Estimated by a model fitted to DFT

Crystal, Space group, Case, Method, Migration barrier [eV]
C, Fd-3m, "interstitial boron diffusion, diamond-cubic, charge 0", estimated HSE06, 1.43